Surrogate-model predictions for known or invented materials (not first-principles results).

At the ML-RPBE level, trigonal Al3C2Ga29Ge4Sc5 (0001) (P-31c) shows an Ead of Cl using RPBE of -0.7 eV.
According to ML-DFT-r2SCAN, orthorhombic gallium oxide hydroxide (Pmn21) (T = 300 K) has a κL (isotopically pure) of 13 W m-1 K-1.
According to ML-DD-RSH-CAM, interstitial H in rhombohedral tristrontium tungstate (R-3) (remark: further charges may be stable) has a trap level Et − Ev (0/+1) of 4.8 eV.
According to ML-DFT-r2SCAN, FrSrB5O9 (P21/c) has an effective mass of holes of 14 mₑ.
According to ML-r2SCAN+rVV10, rhombohedral GdSb2Te (R-3m) has a modulus of rigidity (G) of 17 GPa.
At the ML-r2SCAN+rVV10 with HSE06 band edges level, Fm-3m PbS(110) on Pnma Na2S5(110) shows an Ev(film) - Ev(substrate) of 1.1 eV.
According to ML-r2SCAN+rVV10, Co in dilute solid solution in rhombohedral elemental gallium (R-3m) has an impurity solution energy relative to its pure element of 0.6 eV.
At the ML-DD-RSH-CAM level, La on Ba's site in BaIn2O4 (P21/m) (remark: further charges may be stable) shows a trap level Et − Ev (0/+1) of 5.0 eV.
According to ML-DFT-r2SCAN, Ca4AuSb3 (P63/m) has a heat of formation of -1.1 eV atom⁻¹.
At the ML-r2SCAN with hybrid band edges level, amorphous Nb0.9La0.1O2.4 on InP (remark: a learned potential made the glass; this method failed a lab check) shows an electron barrier height of 1.4 eV.
At the ML-r2SCAN+rVV10 with HSE06 band edges level, Ru(0001) on CaO(001) (rock salt structure) shows an n-type Schottky barrier height of 2.8 eV.
At the ML-DFT-HSE06 level, orthorhombic rubidium silver tantalum oxide Rb2AgTaO4 (011) (Fddd) (from the bulk band edges) shows an ionization potential (IP) of 4.7 eV.
At the ML-DFT-r2SCAN level, tetragonal Al6Ca8Cu2Ga12Ni (I4/mcm) shows a bulk modulus B of 62 GPa.
According to ML-DFT-r2SCAN, monoclinic La-Cu-Al compound La2CuAl (001) (P21/m) has a workfunction of 2.4 eV.
At the ML-r2SCAN+rVV10 level, non-crystalline (HfO2)0.56(ZrO2)0.33(ZnO)0.11 (remark: a learned potential made the glass) shows a formation energy E_f of -3.5 eV atom⁻¹.
According to ML-DFT-r2SCAN, monoclinic tantalum hafnium platinum antimonide Ta2HfPtSb2 (Cm) has a high-frequency relative permittivity of 18.
According to ML-DFT-r2SCAN, a TaPd3 contact on H-terminated diamond(110) has an interfacial energy γ of 0.8 J/m².
At the ML-DFT-r2SCAN level, triclinic barium magnesium boride BaMg6B3 (P1) shows a predicted band gap Eg of 0.0 eV.
At the ML-DFT-r2SCAN level, the (110) surface of Rb2MnSe2 (Ibam) (from the bulk band edges) shows an ionization potential (IP) of 2.6 eV.
According to ML-r2SCAN+rVV10 with HSE06 band edges, Sb on the Te site in hexagonal magnesium telluride (P63/mmc) (at the defect's most favorable μ limit) (remark: further charges may be stable) has a formation energy (EF = Eg/2) of 0.7 eV.
At the ML-rev-vdW-DF2 level, cubic CFeNTi (Fm-3m) shows a heat of formation of -0.7 eV atom⁻¹.
At the ML-DFT-r2SCAN level, rhombohedral Ca-Ni-Cu-Al compound Ca3NiCu2Al6 (R-3m) shows a bulk modulus B of 77 GPa.
At the ML-r2SCAN+rVV10 level, the Pd(100)–monolayer PbI2 interface shows a work per unit area to rigidly separate the interface of 1.6 J/m².
At the ML-DFT-r2SCAN level, La3AuSi3 (Imm2) shows a bulk modulus B of 74 GPa.
According to ML-r2SCAN+rVV10, non-crystalline (HfO2)0.72(ZrO2)0.204(La2O3)0.075 (remark: a learned potential made the glass) has a density of 8.2 g/cm^3.
According to ML-DFT-r2SCAN, monoclinic La-Pd-Cu compound La2Pd4Cu3 (C2/m) has a plasma frequency of 3.6 eV.
At the ML-r2SCAN+rVV10 level, C22H24In2O16 (P-1) shows a predicted band gap Eg of 3.3 eV.
According to ML-DFT-HSE06, non-crystalline (SiO2)0.548(Al2O3)0.19(MgO)0.262 (remark: a learned potential made the glass) has a predicted Eg including tail states of 5.5 eV.
At the ML-r2SCAN+U level, triclinic iron osmium oxide Fe3OsO7 (P-1) shows a heat of formation of -1.5 eV atom⁻¹.
At the ML-DFT-r2SCAN level, a LaZn5 contact on InAlAs2(001) shows an interfacial energy γ of -0.1 J/m².
According to ML-RPBE, tetragonal AlAs6Ir (110) (P-4m2) has a ΔE_ads(OH) at the RPBE level of -0.4 eV.
At the ML-DFT-r2SCAN level, hexagonal Al2CaO6Si (P63mc) (remark: without LO-TO splitting) shows a highest-frequency Γ mode without LO–TO splitting of 981 1/cm.